BAsO4 (C2/c), As and B on each other's sites, charge: 0 by ML-r²SCAN -> formation energy of a close antisite pair 3.24 eV
Ba3SrZn2Ru4 (P3m1) by ML-r²SCAN -> incompressibility 33.2 GPa